Machine-learning estimates, not calculations

Q: What does ML-estimated hybrid DFT (HSE06) give for Mn incorporated on the Hf sublattice next to Sn incorporated on the Hf sublattice (Mn$_{Hf}$–Sn$_{Hf}$) in baddeleyite-type HfO$_2$ (remark: shallow levels aren't counted)?
A: The transition level above valence band (+2/+1) is 0.51 eV.